cubic LaPd₃ (111)/orthorhombic SrBi₂Ta₂O₉ (110) interface | ML-r2SCAN+rVV10 with HSE06 band edges (remark: this method failed a lab check) | Φ_Bn: 0.27 eV
tetragonal Ni₃P (101)/cubic PbS (100) interface | ML-r2SCAN+rVV10 with HSE06 band edges (remark: this method failed a lab check) | Φ_Bn: -0.04 eV
cubic LaMg (100)/hexagonal K₃P (0001) interface | ML-r2SCAN+rVV10 with HSE06 band edges (remark: this method failed a lab check) | Φ_Bn: -0.28 eV
P63/mmc Ti2AlN(0001) on P63/m Si3N4(0001) | ML-r2SCAN+rVV10 with HSE06 band edges (remark: this method failed a lab check) | Φ_Bn: 3.51 eV
trigonal Sb₂Te (0001)/monoclinic As₂Te₃ (201) interface | ML-r2SCAN+rVV10 with HSE06 band edges (remark: this method failed a lab check) | Φ_Bn: 0.11 eV
orthorhombic Nb₂C (100)/tetragonal La₂O₂Te (101) interface, lattice match 2 | ML-r2SCAN+rVV10 with HSE06 band edges (remark: this method failed a lab check) | Φ_Bn: 0.68 eV
orthorhombic WTe₂ (001)/trigonal La₂O₂S (011̄1) interface | ML-r2SCAN+rVV10 with HSE06 band edges (remark: this method failed a lab check) | Φ_Bn: 2.85 eV
rhombohedral Pt₂Te₃ (0001)/orthorhombic Sr₂GeSe₄ (010) interface | ML-r2SCAN+rVV10 with HSE06 band edges (remark: this method failed a lab check) | Φ_Bn: 1.97 eV
hexagonal Ti₂AlC (0001)/cubic CdTe (110) interface | ML-r2SCAN+rVV10 with HSE06 band edges (remark: this method failed a lab check) | Φ_Bn: -0.12 eV
cubic ScAl₃ (100)/tetragonal Ba₂HfS₄ (001) interface | ML-r2SCAN+rVV10 with HSE06 band edges (remark: this method failed a lab check) | Φ_Bn: -0.79 eV
tetragonal Ti₃Ge (100)/cubic Bi₁₂GeO₂₀ (110) interface | ML-r2SCAN+rVV10 with HSE06 band edges (remark: this method failed a lab check) | Φ_Bn: 1.02 eV
cubic Ag (100)/cubic SrSe (100) interface, lattice match 2 | ML-r2SCAN+rVV10 with HSE06 band edges (remark: this method failed a lab check) | Φ_Bn: 0.93 eV